Surrogate-model predictions

## Fd-3m SrPd2(100) on R-3m Sr2NBr(0001)
ML-predicted r2SCAN+rVV10 results
remark: this method failed a lab check: work of separation
ideal work of separation: 0.66 J/m^2

## cubic TiW(100) [bcc (100)] on fcc Au(100)
ML-predicted r2SCAN+rVV10 results
ideal work of separation: 4.12 J/m^2

## hexagonal Sc₅Ge₃(0001) on orthorhombic AgCuS(001)
ML-predicted r2SCAN+rVV10 results
remark: this method failed a lab check: work of separation
ideal work of separation: 3.02 J/m^2

## orthorhombic HfSi(210) on tetragonal AgYTe₂(001)
ML-predicted r2SCAN+rVV10 results
remark: this method failed a lab check: work of separation
ideal work of separation: 0.86 J/m^2

## A15 Nb₃Te(100) on orthorhombic LaAsTe(001)
ML-predicted r2SCAN+rVV10 results
remark: this method failed a lab check: work of separation
ideal work of separation: 1.82 J/m^2